Crystal, Symmetry, Theory, E_form [eV atom⁻¹]
CsRbPbS₃, "P1̄, No. 2", ML-r2SCAN+rVV10, -0.95
Sc₇B₆C₆N, "R3m, No. 160", ML-DFT-PBEsol, -0.85
CaCo₂Mn₂O₈, "Imm2, No. 44", ML-r2SCAN+U, -1.83
Nb4Mo2FeBe6, R-3m, ML-DFT-r2SCAN, -0.14
BaLi₄Se₃, "Cmcm, No. 63", ML-DFT-r2SCAN, -1.63
MgGa2SnO6, P21, ML-r2SCAN+rVV10, -2.25
CaIrAuGa₂, "P4/nmm, No. 129", ML-DFT-r2SCAN, -0.63
V₃Ni₄P₄, "Pm, No. 6", ML-DFT-r2SCAN, -0.73
KMnTiSe3, P1, ML-r2SCAN+rVV10, -1.26
Li2MoF6, P42/mnm, ML-r2SCAN+U, -2.98
Y2Ru5Zn5, Pmmm, ML-DFT-r2SCAN, -0.23
Ba9H12N2O6, P1, ML-r2SCAN+rVV10, -1.52